## BiLu2LiO6 [P21/c, No. 14], V_Lu center
ML-DD-RSH-CAM results
remark: further charges may be stable
transition level ε(−1/0) measured from the VBM: 2.56 eV

## β-LiAsSe2, S_As center
ML-HSE results
remark: further charges may be stable
transition level ε(−1/0) measured from the VBM: 0.72 eV

## Al$_2$O$_9$Sm$_4$ [P2$_1$/c], antisite samarium on the aluminum sublattice
ML-DD-RSH-CAM results
remark: further charges may be stable; 4f levels left out
transition level ε(−1/0) measured from the VBM: 6.37 eV

## CaBa3GeN4 [P1, No. 1], N_Ge center
ML-r2SCAN with HSE06 band edges results
remark: further charges may be stable
transition level ε(−1/0) measured from the VBM: 1.74 eV